Formula, Method, Electron barrier height [eV]
CuPd(110)/orthorhombic perovskite-type LaScO3(010) interface, ML-r²SCAN+rVV10 with HSE06 band edges, 3.6
Cu(111)/Ca-terminated orthorhombic perovskite-type CaSnO3(010) interface, ML-r²SCAN+rVV10 with HSE06 band edges, 0.8
Ag(111)/fluorite-type BaF2(110) interface, ML-r²SCAN+rVV10 with HSE06 band edges, 4.2
TiAl(101)/orthorhombic perovskite-type YAlO3(100) interface, ML-r²SCAN+rVV10 with HSE06 band edges, 2.7
Co(0001)/M′-fergusonite-type YTaO4(−111) interface, ML-r²SCAN+rVV10 with HSE06 band edges, 1.9
Rh(001) on SrF2(110) (fluorite structure), ML-r²SCAN+rVV10 with HSE06 band edges, 4.2
Sr(111) on MgGa2O4(001) (spinel structure), ML-r²SCAN+rVV10 with HSE06 band edges, 0.3
Fe(110)/bixbyite-type Y2O3(110) interface, ML-r²SCAN+rVV10 with HSE06 band edges, 2.0
CuPd(110)/Mg-terminated cubic perovskite-type KMgF3(001) interface, ML-r²SCAN+rVV10 with HSE06 band edges, 4.9
Ir(111)/lithium niobate-type LiTaO3(11−20) interface, ML-r²SCAN+rVV10 with HSE06 band edges, 2.0
Al3Sc(111)/ZrO2(100) (polar orthorhombic hafnia type) interface, ML-r²SCAN+rVV10 with HSE06 band edges, 1.2
NiAl(110)/orthorhombic perovskite-type SrHfO3(001) interface, ML-r²SCAN+rVV10 with HSE06 band edges, 1.9
Pt3Sn(111)/TiO2(110) (rutile type) interface, ML-r²SCAN+rVV10 with HSE06 band edges, 0.6
Pd(111)/rock salt-type KBr(110) interface, ML-r²SCAN+rVV10 with HSE06 band edges, 2.5
Co(0001) on Ta3N5(011) (pseudobrookite structure), ML-r²SCAN+rVV10 with HSE06 band edges, 0.2
Tl(0001) on GeO2(100) (rutile structure), ML-r²SCAN+rVV10 with HSE06 band edges, -0.3